# A fitted model's guesses for materials that may not exist (not calculations)

Formula, Space group, Case, Functional, Remark, Result
CsGeF5, Imma, -, ML-DFT-r2SCAN, -, shear modulus 9.9 GPa
"In0.8125Al0.1875As0.5625P0.4375–AlGaAs (Al content 50%) heterointerface, strained to GaAs (001)", -, -, ML-HSE06 + spin-orbit coupling, this method failed a lab check, hole barrier from the first layer into the second 0.20 eV
CaBa2Si, P6222, (10-11) surface, ML-DFT-r2SCAN, -, work function 2.25 eV
Ru, P63/mmc, Co at infinite dilution, ML-DFT-r2SCAN, -, heat of solution from its element 0.57 eV
TiSe deposited on AlGaSb2(001), -, -, ML-DFT-r2SCAN, -, interface energy 0.71 J/m²
YH2 deposited on InGaP2(001), -, -, ML-DFT-r2SCAN, -, interface energy -0.71 J/m²
Li2Ba2ThS5, C2/m, -, ML-r2SCAN+rVV10, -, mean electron effective mass 0.61 electron masses
CsMgInS3, Cmcm, -, ML-r2SCAN and r2SCAN+rVV10, -, static dielectric constant 9.7